Rough figures, taken from calculations and perturbed at random

## 2H-WS2 (No. 194), complex of a vacancy on the W sublattice and a vacancy on the W sublattice (V_W–V_W)
approximate HSE06 results
remark: v_W–v_W(-2) may not be converged
Eb for (V_W–V_W) (q = -2) from V_W (q = -1) + V_W (q = -1) (energy released on pairing): 2.04 eV